Machine-learning estimates, not calculations

## I4/mcm Ir3Si(001) on P-31m CdAs2O6(10-10)
ML-predicted r2SCAN+rVV10 results
remark: this method failed a lab check: work of separation
ideal work of separation: 2.5 J/m^2

## GaAs(110) (F-43m)/SrY₂O₄(001) (Pnma)
ML-predicted r2SCAN+rVV10 results
ideal work of separation: 0.8 J/m^2

## Pm-3m TiIr3(110) on Pm-3m PdCu3(100)
ML-predicted r2SCAN+rVV10 results
ideal work of separation: 3.9 J/m^2

## Ti₅Te₄(110) (I4/m)/CaCrO₄(101) (I4₁/amd)
ML-predicted r2SCAN+rVV10 results
remark: this method failed a lab check: work of separation
ideal work of separation: 0.9 J/m^2

## CuSe₂(010) (Pnnm)/AlPO₄(10-10) (P3₁21)
ML-predicted r2SCAN+rVV10 results
remark: this method failed a lab check: work of separation
ideal work of separation: 0.4 J/m^2

## Li₃P(10-10) (P6₃/mmc)/AgYTe₂(101) (P-42₁m)
ML-predicted r2SCAN+rVV10 results
ideal work of separation: 0.5 J/m^2

## Pm-3m FeNi3(111) on I4/mmm Ca2ZnN2(001)
ML-predicted r2SCAN+rVV10 results
remark: this method failed a lab check: work of separation
ideal work of separation: 1.1 J/m^2

## PdTe(10-10) (P6₃/mmc)/CuAl₂(211) (I4/mcm)
ML-predicted r2SCAN+rVV10 results
ideal work of separation: 1.6 J/m^2